# Approximate values from a learned model for real and hypothetical materials (not calculations)

compound; space group; case; method; result
Y5MgS6; C2/m; Mg vacancy migration, path: the easiest; ML-r2SCAN+rVV10 on a learned potential's paths; diffusion barrier 1.5 eV
La3Ge2O4N3; Imm2; -; ML-r²SCAN; effective mass of electrons 0.7 m_0